Predictions of a model fitted to DFT for real and hypothetical materials (not calculations)

Task: estimate the ML-r²SCAN result for tetragonal Ti4ZnSiWAu6 (P4/mmm).
Answer: interband part of Im ε(ω) at a photon energy of 0.5 eV 72

Task: estimate the ML-r²SCAN shifted to the HSE06 gap result for triclinic Pu2Sr3Se7NO16 (P-1).
Answer: index of refraction along c at a wavelength of 589 nm 2.01

Q: What does ML-r²SCAN give for orthorhombic Ga4Ca3Sr3N8 (Imm2)?
A: The transverse speed of sound is 3.24 km s⁻¹.

Task: estimate the ML-r²SCAN result for La3MgSbS7 (P63) (at 300 K).
Answer: lattice thermal conductivity (kL) 1.24 W/m-K